Machine-learning estimates, not calculations

crystal	theory	remark	W_sep [J/m^2]
Rh(001) in contact with N-ended Ta₂N(0001) (ε-Fe2N type)	estimated r2SCAN+rVV10	this method has passed no lab check, and failed one on pairs that react	3.39
ScSe(100) [Fm3̄m] on an ErSb(100) [Fm3̄m] substrate	estimated r2SCAN+rVV10	-	0.82
YCu₅(101̄0) [P6/mmm] on a Pa(110) [I4/mmm] substrate	estimated r2SCAN+rVV10	-	3.25
VRh₃(111) [Pm3̄m] on a ThSe₂(001) [Pnma] substrate	estimated r2SCAN+rVV10	this method failed a lab check: work of separation	2.05